# Values estimated by a neural network for known or invented materials

Ac$_{2}$Pt$_{4}$Ge in P2$_{1}$/m, #11
functional: ML-DFT-r2SCAN
Im(ε) at 633 nm: 17